Surrogate-model predictions

With surrogate HSE06, we obtain for a Li_i interstitial beside Ni in place of one Si atom in 4H-SiC (space group P63mc) a binding energy at E_F = mid-gap of 1.09 eV. With surrogate HSE, we obtain for the complex formed by a P-on-Hf substitution and a vanadium interstitial in o-hafnium(IV) oxide (space group Pca2₁, No. 29) (remark: shallow levels aren't counted) a transition level (-3/-4) above Ev of 5.41 eV.